Properties predicted by machine learning for real and hypothetical materials (not calculations):

At the ML-r2SCAN and HSE06 level, Y6Lu4Pd5O20 in R3 shows a static dielectric constant of 16.2.
According to ML-r2SCANh, Bi1 La1 Mg6 O9 in P2$_{1}$/m has a static dielectric constant of 22.3.
At the ML-r2SCAN and r2SCAN+rVV10 level, As2 O4 Sr1 in C2/m shows a static dielectric constant of 8.6.
At the ML-HSE06 level, Mg2 O5 Y2 in R32 shows a static dielectric constant of 18.5.
According to ML-PBEsol+U, Ag1 Lu1 O3 in Pnma has a static dielectric constant of 19.1.
According to ML-r2SCAN, Li2 Mo1 N4 Ti1 in Pc has a static dielectric constant of 15.8.
At the ML-r2SCAN+rVV10 and HSE06 level, K3 Se3 Si1 in C2/m shows a static dielectric constant of 7.5.
According to ML-r2SCAN+U and HSE06, Co1 Nb1 O7 Sr3 in Cm has a static dielectric constant of 34.8.
At the ML-HSE06 level, B2 Ge3 Hf1 O11 in C2 shows a static dielectric constant of 7.4.
According to ML-r2SCANh, Ca2Hf6Mg3Mo3O26 in I41/a has a static dielectric constant of 24.3.
At the ML-r2SCAN level, O6 Sb2 Zn1 in P-31m shows a static dielectric constant of 12.5.
According to ML-HSE06, Ca1 Mg1 O2 in P4/mmm has a static dielectric constant of 27.0.
At the ML-r2SCAN+U and HSE06 level, F6 Mn1 Pb2 in Fm-3m shows a static dielectric constant of 34.1.
At the ML-r2SCAN level, MgBiTe2As in P1 shows a static dielectric constant of 25.3.
At the ML-r2SCAN and r2SCAN+rVV10 level, Cr3OsSe3Br4Cl3 in P-1 shows a static dielectric constant of 8.2.
According to ML-r2SCAN, Bi3 La1 S8 in P2$_{1}$/c has a static dielectric constant of 35.8.
At the ML-r2SCAN level, Li1 O14 V1 Y6 Zr1 in Pnma shows a static dielectric constant of 18.2.
According to ML-r2SCAN, Ca3SiSn6Ge3O19 in C2/m has a static dielectric constant of 15.8.
At the ML-r2SCAN level, Cu1 H6 Na2 Rh1 in P-3m1 shows a static dielectric constant of 9.5.
According to ML-r2SCAN, Cu16 Mo7 O32 W1 in I222 has a static dielectric constant of 8.9.
At the ML-r2SCAN+U and PBEsol+U level, Fe1 O2 in P4/ncc shows a static dielectric constant of 21.3.
At the ML-r2SCAN+U and HSE06 level, Cu2 Mg2 O9 Zn2 in C2/c shows a static dielectric constant of 10.6.
According to ML-r2SCAN and r2SCAN+rVV10, CdInPS in R3m has a static dielectric constant of 10.7.
At the ML-r2SCAN level, K3Li2GaSiO6 in P-1 shows a static dielectric constant of 8.2.